Nb3NiIr3Pd3Au2 (Immm) by ML-r2SCAN meta-GGA -> longitudinal sound velocity 4.91 km/s
Pd6SbTe2 (I4mm) by ML-r2SCAN meta-GGA -> longitudinal sound velocity 3.73 km/s
Na<sub>4</sub>Sc<sub>2</sub>Zn<sub>6</sub>InPt<sub>9</sub> (Cmmm) by ML-r2SCAN meta-GGA -> longitudinal sound velocity 3.66 km/s
Ti5RhSb6 (Cmmm) by ML-r2SCAN meta-GGA -> longitudinal sound velocity 4.88 km/s
NbCrSn<sub>4</sub> (P-4m2) by ML-r2SCAN meta-GGA -> longitudinal sound velocity 4.40 km/s
Ga<sub>2</sub>GeO<sub>4</sub> (Ama2) by ML-r2SCAN meta-GGA -> longitudinal sound velocity 4.43 km/s
Zr<sub>4</sub>FeMg<sub>3</sub> (I4/mmm) by ML-r2SCAN meta-GGA -> longitudinal sound velocity 4.93 km/s
SrCrP<sub>2</sub>O<sub>7</sub> (P-1) by ML-r2SCAN+U -> longitudinal sound velocity 5.58 km/s
Co<sub>14</sub>Al (R-3) by ML-r2SCAN meta-GGA -> longitudinal sound velocity 6.04 km/s
Sn<sub>3</sub>Hg<sub>2</sub>PbS<sub>10</sub> (I4/mmm) by ML-r2SCAN+rVV10 -> longitudinal sound velocity 3.67 km/s
PrFe2P2 (I4/mmm) by ML-r2SCAN meta-GGA -> longitudinal sound velocity 5.17 km/s
SiMo (Cmmm) by ML-r2SCAN meta-GGA -> longitudinal sound velocity 7.40 km/s